Calculated results with some random noise added

Task: estimate the approximate HSE06 result for an Y dopant on a La site complexed with an Y dopant on a La site in hexagonal lanthanum oxide.
Answer: donor level (+/0) below E_c 4.8 eV

Task: estimate the approximate HSE06 result for a C dopant on an Al site complexed with an Y dopant on an Al site in alpha-alumina (R3̄c, No. 167) (remark: C_Al–Y_Al(-3) can rearrange into a lower defect; C_Al–Y_Al(-3) is lower with its parts further apart; C_Al–Y_Al(-3) has rearranged away from the named sites).
Answer: transition level (-/3-) below E_c 1.92 eV

Task: estimate the approximate HSE06 result for a Ti dopant on a Zr site complexed with an Y dopant on a Zr site in monoclinic zirconia (P2₁/c, No. 14).
Answer: double acceptor level (-/2-) below E_c 0.65 eV

Task: estimate the approximate HSE06 result for an O dopant on a P site complexed with an O dopant on a P site in zinc-blende indium phosphide (F4̄3m, No. 216).
Answer: transition level (2+/0) below E_c 0.53 eV